Compound; Symmetry; Case; Theory; Remark; Result
Pd(111) deposited on cubic perovskite-type KTaO₃(110); -; -; ML-r2SCAN+rVV10 with HSE06 band edges; -; electron barrier 0.19 eV
Y₃Ni₂N₇; Cmcm; neutral yttrium vacancy (VY), Y-rich; ML-r2SCAN+U; -; defect formation energy 6.19 eV
β-Al₀.₇₅In₀.₂₅GaO₃–β-(Al₀.₃₇₅Ga₀.₆₂₅)₂O₃ heterointerface, coherently strained to (010)-oriented β-AlGaO₃; -; -; an ML model of a dielectric-dependent hybrid + SOC; this method failed a lab check; hole barrier from the first layer into the second 0.04 eV
H-terminated diamond(111) contacted by AuCu₃; -; -; ML-r2SCAN with HSE06 band edges; this method failed a lab check; electron barrier 4.79 eV
KAgGeTe₃; Cmcm; neutral silver vacancy (VAg), Ag-rich; ML-r2SCAN+rVV10; -; defect formation energy 0.51 eV
V5IrZn2; P-4m2; -; ML-r2SCAN; -; energy of formation -0.25 eV/atom
a-In–Si–As (9 at.% In, 3 at.% Si and 88 at.% As); -; -; ML-r2SCAN; a learned potential made the glass; static dielectric constant 17.5
Pb(001) deposited on ruthenium diboride-type OsB₂(210); -; -; ML-r2SCAN+rVV10; this method failed a lab check; work of separation 1.56 J/m²
Ti₅ZnAl₃N₂; Cmcm; -; ML-r2SCAN; -; shear modulus 108 GPa
Lu6Cd6In9Si9O44; Cc; -; ML-PBEsol; -; bulk modulus 131 GPa
F-43m ZnSe(100) on Pm-3m LaSn3(100); -; -; ML-r2SCAN+rVV10; this method failed a lab check; work of separation 1.36 J/m²
Rh2VTe4; C2/m; (311) surface; an ML model of the study of adsorption in HSE06 (starting from r2SCAN+rVV10's structures); -; adsorption energy of H by HSE06 0.02 eV